# Machine-learning estimates for materials that may not exist (not simulated directly)

Task: estimate the ML-DFT-r2SCAN result for Ag3Ir on amorphous ZrO2 (remark: a learned potential made the glass; this method failed a lab check).
Answer: effective work function 4.15 eV

Task: estimate the ML-DFT-r2SCAN result for Ag3Ru/a-Al2O3, interfacial oxygen 2 nm⁻² (remark: a learned potential made the glass; this method failed a lab check).
Answer: effective work function 4.96 eV

Q: What does ML-DFT-r2SCAN give for CoPb on amorphous HfO2 (remark: a learned potential made the glass; this method failed a lab check)?
A: The effective work function is 4.21 eV.

Task: estimate the ML-DFT-r2SCAN result for Ga3Ir/a-Al2O3, interfacial oxygen 2 nm⁻² (remark: a learned potential made the glass; this method failed a lab check).
Answer: effective work function 4.24 eV

Q: What does ML-DFT-r2SCAN give for TaV/a-Al2O3 (remark: a learned potential made the glass; this method failed a lab check)?
A: The effective work function is 3.83 eV.

Task: estimate the ML-DFT-r2SCAN result for Cu3Ta on amorphous ZrO2 (remark: a learned potential made the glass; this method failed a lab check).
Answer: effective work function 4.01 eV

Task: estimate the ML-DFT-r2SCAN result for crystalline Zr3TiN4/a-Al2O3 (remark: a learned potential made the glass; this method failed a lab check).
Answer: effective work function 3.13 eV

Q: What does ML-DFT-r2SCAN give for TlV/a-Al2O3 (remark: a learned potential made the glass; this method failed a lab check)?
A: The effective work function is 3.96 eV.

Task: estimate the ML-DFT-r2SCAN result for crystalline Nb3WC4/a-HfO2, interfacial oxygen 7 nm⁻² (remark: a learned potential made the glass; this method failed a lab check).
Answer: effective work function 4.38 eV

Q: What does ML-DFT-r2SCAN give for crystalline Ni3Ti/a-ZrO2 (remark: a learned potential made the glass; this method failed a lab check)?
A: The effective work function is 3.95 eV.

Q: What does ML-DFT-r2SCAN give for WZr/a-HfSiO4 (remark: a learned potential made the glass; this method failed a lab check)?
A: The effective work function is 3.94 eV.

Q: What does ML-DFT-r2SCAN give for crystalline Ir3Ta on amorphous HfO2 with 2 O/nm² between them (remark: a learned potential made the glass; this method failed a lab check)?
A: The effective work function is 4.67 eV.

Task: estimate the ML-DFT-r2SCAN result for crystalline VNbN2/a-ZrO2 (remark: a learned potential made the glass; this method failed a lab check).
Answer: effective work function 3.70 eV

Q: What does ML-DFT-r2SCAN give for TcTa on amorphous SiO2 (remark: a learned potential made the glass; this method failed a lab check)?
A: The effective work function is 4.06 eV.

Q: What does ML-DFT-r2SCAN give for crystalline Os/a-HfSiO4 (remark: a learned potential made the glass; this method failed a lab check)?
A: The effective work function is 4.95 eV.

Q: What does ML-DFT-r2SCAN give for crystalline OsAuN2/a-Al2O3 (remark: a learned potential made the glass; this method failed a lab check)?
A: The effective work function is 4.83 eV.